Estimated by a model fitted to DFT

Task: estimate the ML-hybrid DFT (HSE06) result for Be on In's site next to Mo on In's site in bixbyite In2O3 [Ia-3].
Answer: E_bind (E_F at the CBM, energy cost of separating the pair) 0.75 eV

Task: estimate the ML-estimated hybrid DFT (HSE06) result for yttrium substituting for gallium adjacent to carbon substituting for oxygen in beta-gallium sesquioxide (remark: shallow levels aren't counted).
Answer: transition level ε(-/2-) measured from the VBM 3.91 eV

Task: estimate the surrogate hybrid DFT (HSE06) result for a sodium interstitial defect adjacent to a magnesium substitutional in c-elemental silicon.
Answer: E_bind (E_F at midgap, energy cost of separating the pair) 1.1 eV

Q: What does surrogate hybrid DFT (HSE06) give for indium substituting for hafnium adjacent to boron substituting for hafnium in monoclinic hafnium(IV) oxide [P2_1/c]?
A: The E_bind (B_Hf′′′ + In_Hf′ → (B_Hf-In_Hf)′′′′, energy cost of separating the pair) is -0.24 eV.

Q: What does ML-estimated hybrid DFT (HSE06) give for a vacancy on the aluminum sublattice adjacent to potassium substituting for aluminum in alpha-aluminum(III) oxide [R-3c]?
A: The E_bind (K_Al′ + V_Al′′ → (K_Al-V_Al)′′′, energy cost of separating the pair) is 1.56 eV.

Q: What does surrogate hybrid DFT (HSE06) give for magnesium substituting for boron adjacent to beryllium substituting for boron in c-boron monoarsenide?
A: The E_bind (E_F at the CBM, energy cost of separating the pair) is -0.49 eV.

Q: What does ML-estimated hybrid DFT (HSE06) give for a fluorine interstitial defect adjacent to iron substituting for germanium in hexagonal germanium(IV) oxide?
A: The E_bind (E_F at the CBM, energy cost of separating the pair) is -0.62 eV.

Q: What does ML-predicted DFT (r2SCAN) give for gallium hopping between interstitial positions in WSe2 (tungsten(IV) selenide) [P6_3/mmc] (bulk 2H, q = 0)?
A: The migration barrier is 1.41 eV.

Task: estimate the ML-hybrid DFT (HSE06) result for a vacancy on the zinc sublattice adjacent to tantalum substituting for indium in InGaZnO4 (indium gallium zinc oxide) [P2/m] (atomically ordered alloy) (remark: shallow levels aren't counted).
Answer: transition level ε(+/0) measured from the VBM 0.62 eV

Q: What does ML-hybrid DFT (HSE06) give for B on Si's site next to Ca on Si's site in β-Si3N4 [P63/m]?
A: The E_bind (E_F at midgap, energy cost of separating the pair) is -0.72 eV.

Task: estimate the ML-estimated DFT (r2SCAN) result for silicon-vacancy-assisted migration of silicon-site sodium in SiC (carborundum) [F-43m] (3C, q = +1).
Answer: migration barrier 5.46 eV

Q: What does surrogate DFT (r2SCAN) give for gallium-vacancy-assisted migration of gallium-site tantalum in GaN (gallium mononitride) [P6_3mc] (wurtzite, q = -3)?
A: The migration barrier is 2.54 eV.

Q: What does ML-hybrid DFT (HSE06) give for Ag on Si's site next to B on Si's site in HfSiO4 [I41/amd] (remark: shallow levels aren't counted)?
A: The transition level ε(-/2-) measured from the VBM is 1.87 eV.

Q: What does ML-DFT (r2SCAN) give for aluminum-vacancy-assisted migration of aluminum-site carbon in AlN (aluminium nitride) [P6_3mc] (wurtzite, q = -2)?
A: The migration barrier is 2.82 eV.

Q: What does ML-estimated hybrid DFT (HSE06) give for tantalum substituting for zirconium adjacent to indium substituting for zirconium in baddeleyite (zirconium(IV) oxide) (remark: shallow levels aren't counted)?
A: The transition level ε(2+/+) measured from the VBM is 0.28 eV.

Task: estimate the surrogate hybrid DFT (HSE06) result for Ca on Zr's site next to Sb on Hf's site in HfZrO4 [Pc] (an ordered alloy) (remark: shallow levels aren't counted).
Answer: transition level ε(+/-) measured from the VBM 1.06 eV

Task: estimate the estimated hybrid DFT (HSE06) result for a fluorine interstitial defect adjacent to tellurium substituting for oxygen in tetragonal tin(II) oxide.
Answer: E_bind (E_F at midgap, energy cost of separating the pair) 0.33 eV

Q: What does estimated DFT (r2SCAN) give for titanium-vacancy-assisted migration of titanium-site zinc in TiO2 (titanium(IV) oxide) [P4_2/mnm] (rutile, q = -6)?
A: The migration barrier is 1.55 eV.

Task: estimate the ML-hybrid DFT (HSE06) result for a lithium interstitial defect adjacent to oxygen substituting for fluorine in CaF2 (calcium difluoride) [Fm-3m].
Answer: E_bind (E_F at midgap, energy cost of separating the pair) 1.19 eV

Q: What does ML-estimated hybrid DFT (HSE06) give for P on C's site next to vanadium (V, which isn't a vacancy) on C's site in C [Fd-3m]?
A: The E_bind (P_C^• + vanadium_C′ → (P_C-vanadium_C)^×, energy cost of separating the pair) is 0.8 eV.